Please note that all values here are machine-learned estimates of the indicated method's results, not actual calculations or measurements. Some random noise has been added.

Density functional theory with surrogate HSE06 hybrid DFT puts the binding energy of the complex (positive if bound) for neutral pair from neutral constituents for an interstitial copper atom neighboring a cobalt atom occupying a zinc lattice site in zinc-blende SeZn (F-43m) at about 1.3 eV.
In the surrogate HSE06 hybrid DFT description of C on Al's site next to Te on O's site in theta-Al2O3 (C2/m), the Eb (neutral defects, positive = bound) is 1.1 eV.
Surrogate r2SCAN meta-GGA | the Sn(100)/LaOBr(001) stack with boron at an areal density of 12.6 nm^-2 between the layers (remark: not checked against measurements) | impurity-modified work of separation | about 0.2 J/m²
Checked the surrogate r2SCAN meta-GGA interfacial dopant segregation energy for the Se_Si substitutional defect where Sr meets Si(110) (remark: an idealized interface) and got -4.5 eV.
Method: surrogate HSE06 hybrid DFT; property: sequential binding energy (energy with which the preformed neutral cluster holds one further neutral interstitial); structure: the defect in diamond cubic Si (Fd-3m) made by adding one cobalt atom in an interstitial position to the Zn4V cluster; value: 1.67 eV.
[surrogate r2SCAN meta-GGA] The interfacial segregation energy for HfW2 on Ge(100) with the sulfur-on-Ge substitution at the interface (remark: an idealized interface) is -2.78 eV.
Entry for the Ru_i defect at the interface between NbB and Si(100) (remark: an idealized interface): surrogate r2SCAN meta-GGA best-site segregation energy = -2.9 eV.
Checked the surrogate r2SCAN meta-GGA work of separation (relaxed, with the impurity staying on whichever surface gives the lower energy) for Ti2N(111) coated with W(110), with 8.3 atoms/nm² of nitrogen at the boundary (remark: not checked against measurements) and got 2.8 J/m².
Q: What is the surrogate HSE06 hybrid DFT binding energy (positive if they attract) (between neutral defects) for a magnesium substitutional next to titanium at an interstitial site (Mg_Si–Tiᵢ) in Si? A: about 2.4 eV.
Note that the surrogate r2SCAN meta-GGA segregation energy for the arsenic-on-Ge substitution sitting between the Ni2P film and the Ge(100) surface (remark: an idealized interface) is about -0.82 eV.
Estimated binding energy (positive if they attract) (between neutral defects) for a phosphorus-on-germanium substitution adjacent to manganese at an interstitial site in zinc-blende Si0.5Ge0.5 (compositionally ordered alloy) (surrogate HSE06 hybrid DFT): about 0.7 eV.
Surrogate r2SCAN meta-GGA predicts the energy of segregation (dopant at the optimal interface site minus dopant in the semiconductor) for one tantalum atom in an interstitial position located at the Si(110)/ScIr boundary (remark: an idealized interface) to be -1.56 eV.
The surrogate r2SCAN meta-GGA value of the segregation energy (final minus initial energy as the dopant leaves the semiconductor interior for the best interface site) for magnesium on a host lattice site where a-Lu0.8Ti0.2O1.6 meets Si(100) (remark: an idealized interface; a learned potential made the glass) is -1.5 eV.
Turning to a pair made of Al in an interstitial position and S in an interstitial position in 3C-GaP, the surrogate HSE06 hybrid DFT E_b for neutral pair from neutral constituents (isolated defects minus complex) amounts to about 1.7 eV.
